Rough figures, taken from calculations and perturbed at random

[approximate HSE06] gallium monophosphide, defect pair of a vacant gallium site and a magnesium dopant on a gallium site (VGa–MgGa) (remark: Mg_Ga–v_Ga can rearrange into a lower defect; v_Ga can rearrange into a lower defect): binding energy (positive if they attract) (Mg_Ga(-1) + v_Ga(-1) → Mg_Ga–v_Ga(-2)) = 0.33 eV
[approximate HSE06] o-hafnium(IV) oxide (Pca2₁), defect pair of interstitial hydrogen and a titanium dopant on a hafnium site (Hᵢ–Ti_Hf): binding energy (positive if they attract) (Ti_Hf(-2) + H_i(-1) → Ti_Hf–H_i(-3)) = -0.12 eV